ML-r²SCAN predicts that ErHfBi2Pt12 [I4/mmm] has a hydrostatic bulk modulus of 182 GPa.
ML-r²SCAN predicts that KBe4P3 [R-3m] has a hydrostatic bulk modulus of 62 GPa.
ML-r²SCAN gives Ba8Rh2Pd [P-1] a hydrostatic bulk modulus of 11 GPa.
ML-r2SCAN+rVV10 gives Mn2IrO6 [P-1] a hydrostatic bulk modulus of 92 GPa.
ML-r²SCAN predicts that W4Mo4Cr [Fmmm] has a hydrostatic bulk modulus of 288 GPa.
ML-r²SCAN predicts that Pt4Cu3Hg2 [Cmmm] has a hydrostatic bulk modulus of 173 GPa.
ML-r2SCAN+U gives Ba6NbNi4BiO18 [P-3m1] a hydrostatic bulk modulus of 116 GPa.
ML-r²SCAN predicts that RbCuAlF6 [P-31c] has a hydrostatic bulk modulus of 37 GPa.
ML-r²SCAN predicts that SrCaCr15Fe3Au3 [Cmcm] has a hydrostatic bulk modulus of 73 GPa.
ML-r2SCAN+rVV10 gives C7H3N2RbO6 [P3121] a hydrostatic bulk modulus of 18 GPa.
ML-r²SCAN predicts that Zn2In3Co12Si4Ni6Ge12 [Pmm2] has a hydrostatic bulk modulus of 155 GPa.
ML-r2SCAN+U gives Ni2Sb5O16 [P-4m2] a hydrostatic bulk modulus of 152 GPa.
ML-r2SCAN+U gives Cs3RbSi2Ni2O8 [R-3c] a hydrostatic bulk modulus of 44 GPa.
ML-r2SCAN+rVV10 predicts that Ba3Zr2S7 [C2/m] has a hydrostatic bulk modulus of 60 GPa.
ML-r²SCAN gives BaSrErW2O10 [R3m] a hydrostatic bulk modulus of 130 GPa.
ML-r2SCAN+rVV10 predicts that In4Ga3P3Se6 [F222] has a hydrostatic bulk modulus of 43 GPa.